Estimated by a model fitted to DFT

At the ML-predicted HSE06 level, S on the C site paired with a C vacancy carrying total charge 0 in SiC in P63mc (4H) shows a migration barrier of 3.66 eV.

According to surrogate HSE06, As on the Si site paired with a Pd atom occupying a Si site in silicon has a pair binding energy (As_Si(+1) + Pd_Si(-1) → As_Si–Pd_Si(0)) of 0.77 eV.

At the ML-estimated HSE06 level, a complex of one Be atom in place of a host Mg atom and an extra N atom between lattice sites at nearest-neighbour separation in B1 MgO (remark: shallow levels aren't counted) shows a 0/-1 transition level relative to the CBM (downward) of 3.5 eV.

According to ML-estimated HSE06, the Nb_Hf-S_O pair in HfO2 in Pca21 has a fixed-charge binding energy for Nb_Hf(-1) + S_O(0) → Nb_Hf–S_O(-1) of 0.65 eV.

At the ML-predicted HSE06 level, a single Ti atom replacing In immediately neighbouring one Ca atom in place of a host Ga atom in CuAu-type InGaAs2 (an ordered alloy) shows a binding energy (positive if they attract) (Ca_Ga(-1) + Ti_In(+1) → Ca_Ga–Ti_In(0)) of 0.39 eV.

At the ML-HSE06 level, the 1NN complex of the C_As substitutional defect with substitutional Ca on the Ga site in ZB GaAs shows a binding energy for E_F pinned at the valence band's top of -0.04 eV.

According to estimated HSE06, the Al_La-Ca_La complex in hexagonal La2O3 in P-3m1 has a binding energy (positive if they attract) (Al_La(0) + Ca_La(-1) → Al_La–Ca_La(-1)) of 0.12 eV.

According to surrogate HSE06, Sc occupying one Ga site adjacent to substitutional N on the O site in monoclinic Ga2O3 has a fixed-charge binding energy for N_O(+2) + Sc_Ga(0) → N_O–Sc_Ga(+2) of -0.47 eV.

At the ML-estimated HSE06 level, La at an Y site beside Hf in place of one Y atom in bixbyite Y2O3 (remark: shallow levels aren't counted) shows a +1/0 level relative to the VBM of 5.12 eV.

At the surrogate HSE06 level, the As_O-N_i pair in α-quartz SiO2 shows a complex binding energy, As_O(0) + N_i(0) → As_O–N_i(0) of 2.62 eV.

At the estimated HSE06 level, Sn at a Ti site beside La on the Ti site in rutile TiO2 shows a complex binding energy with E_F at mid-gap of -0.11 eV.

According to estimated HSE06, a single Si atom replacing O as a nearest neighbour of one Li atom in place of a host Zr atom in monoclinic ZrO2 has a binding energy (positive if they attract) (Fermi level at mid-gap) of 4.73 eV.

At the ML-estimated HSE06 level, the 1NN complex of the N interstitial with interstitial Mn in α-Al2O3 (remark: shallow levels aren't counted) shows a 0/-1 level relative to the VBM of 6.41 eV.

At the ML-estimated HSE06 level, the Be_Al-Cr_i complex in wurtzite AlN in P63mc shows a complex binding energy with E_F at the conduction band's bottom of 0.53 eV.

At the ML-estimated HSE06 level, Ga at a Ge site paired with a Ni interstitial in diamond-cubic Ge in Fd-3m (remark: shallow levels aren't counted) shows a E_C − ε(0/-1) of 0.47 eV.

According to ML-estimated HSE06, a Cu interstitial paired with a H atom at an interstitial site in HfZrO4 in Pc (an ordered alloy) has a neutral binding energy of 2.76 eV.

According to surrogate HSE06, a nearest-neighbor pair of an extra, interstitial nitrogen atom and nitrogen on the fluorine site in CaF2 in Fm-3m (remark: shallow levels aren't counted) has a (+4/+3) level measured from the valence band maximum of 0.94 eV.

According to ML-predicted HSE06, Ta on Ga's site next to W on In's site in crystalline InGaZnO4, with Ga and Zn ordered in rows has a stabilization energy of the pair in Ta_Ga(+2) + W_In(+2) → Ta_Ga–W_In(+4) of -0.92 eV.

At the surrogate HSE06 level, Si at a Ga site paired with Ti at a Ga site in wurtzite GaN in P63mc (remark: shallow levels aren't counted) shows an energy of the +2/+1 transition below the conduction band bottom of 0.85 eV.

At the ML-predicted r2SCAN level, In_N bound to a nearest-neighbour N vacancy in TiN (rock-salt) shows a rate-limiting migration barrier of 3.58 eV.

At the ML-estimated HSE06 level, a missing N atom beside Ca on the Si site in beta-Si3N4 in P63/m shows a binding energy for E_F pinned at mid-gap of 3.69 eV.

At the ML-HSE06 level, the Ga_Zn-Ti_Zn complex in wurtzite ZnO in P63mc shows a binding energy of the +3 complex of -0.91 eV.

According to ML-predicted HSE06, the nearest-neighbour pair of Mn occupying one In site and a vacancy on the In sublattice in bixbyite In2O3 (remark: shallow levels aren't counted) has a E(+2/+1) − E_VBM of 0.67 eV.

According to ML-HSE06, F on O's site next to S on O's site in tetragonal SrTiO3 has a binding energy (positive if they attract) (F_O(+1) + S_O(+2) → F_O–S_O(+3)) of -0.01 eV.